Estimated by a model fitted to DFT

According to ML-estimated r2SCAN+rVV10, GaGeTe(0001) (R3̄m) on top of La₂O₃(0001) (P3̄m1) has a W_sep of 0.39 J m⁻².
At the ML-estimated r2SCAN+rVV10 level, Nb(110) (Im3̄m) on top of LaMg(110) (Pm3̄m) shows a W_sep of 2.48 J m⁻².
According to ML-estimated r2SCAN+rVV10, P63/mmc Nb2GaC(0001) on Pnma BaCu2Se2(100) (remark: this method failed a lab check: work of separation) has a W_sep of 3.22 J m⁻².
At the ML-estimated r2SCAN+rVV10 level, CoSi(110) (P2₁3) on top of DyH₂(110) (Fm3̄m) shows a W_sep of 1.97 J m⁻².
According to ML-estimated r2SCAN+rVV10, the WSi₂(001)–Ni(001) interface (remark: this method has passed no lab check, and failed one on pairs that react) has a W_sep of 4.93 J m⁻².
At the ML-estimated r2SCAN+rVV10 level, CrB₄(101) (Pnnm) on top of Cu₃Au(100) (Pm3̄m) shows a W_sep of 3.79 J m⁻².
According to ML-estimated r2SCAN+rVV10, FePt(101) (P4/mmm) on top of BaCl₂(001) (Pnma) (remark: this method failed a lab check: work of separation) has a W_sep of 0.62 J m⁻².
At the ML-estimated r2SCAN+rVV10 level, Nb₃Sn(111) (Pm3̄n) on top of ScCl₃(0001) (R3̄) (remark: this method failed a lab check: work of separation) shows a W_sep of 0.48 J m⁻².